Estimated by a model fitted to DFT

Calculations on P63/mmc Cd(0001) on Fd-3m SrPd2(100) with ML-predicted r2SCAN+rVV10 yield an interfacial work of separation of 1.98 J/m².
With ML-predicted r2SCAN+rVV10, we obtain for Al(111) on SnO(001) (litharge structure) (remark: this method failed a lab check: a work of adhesion's change between two substrates) an interfacial work of separation of 0.54 J/m².
Calculations on I41md TaP(103) on P-6m2 WC(10-11) with ML-predicted r2SCAN+rVV10 yield an interfacial work of separation of 3.5 J/m².
With ML-predicted r2SCAN+rVV10, we obtain for Ge (110) on top of PbBi2S4 (001) an interfacial work of separation of 1.31 J/m².
With ML-predicted r2SCAN+rVV10, we obtain for Ti(0001) on B-ended YB2(0001) (aluminium diboride structure) (remark: this method has passed no lab check, and failed one on pairs that react) an interfacial work of separation of 6.97 J/m².
With ML-predicted r2SCAN+rVV10, we obtain for Hf (10-10) on top of ScAlN2 (010) [wurtzite (10-10)] (remark: this method failed a lab check: work of separation) an interfacial work of separation of 3.8 J/m².
Calculations on P4/nmm BaHfN2(001) on Pc Ag2ZnSiS4(010) with ML-predicted r2SCAN+rVV10 yield an interfacial work of separation of 0.85 J/m².
With ML-predicted r2SCAN+rVV10, we obtain for Mo2B (101) on top of SrSn (010) an interfacial work of separation of 1.65 J/m².
Calculations on Fm-3m PtIn2(111) on P-421m BaTe3(100) with ML-predicted r2SCAN+rVV10 (remark: this method failed a lab check: work of separation) yield an interfacial work of separation of 1.2 J/m².
Calculations on Hf5Si3 (0001) on top of Cu2HgSiSe4 (010) with ML-predicted r2SCAN+rVV10 (remark: this method failed a lab check: work of separation) yield an interfacial work of separation of 2.56 J/m².
Calculations on Hf3Si2 (100) on top of Ga2AsP (100) [zincblende (110)] with ML-predicted r2SCAN+rVV10 (remark: this method failed a lab check: work of separation) yield an interfacial work of separation of 2.44 J/m².
With ML-predicted r2SCAN+rVV10, we obtain for Pd16S7 (110) on top of Cu2SnTe3 (010) an interfacial work of separation of 1.62 J/m².